Compound  Symmetry  Functional  Refractive index at 589 nm
Sc₃Ta₂BiO₁₂  Pbcn, #60  ML-r²SCAN shifted to the HSE06 gap  2.24
Cs2SnF6  Fm-3m  ML-r²SCAN+U shifted to the HSE06 gap  1.45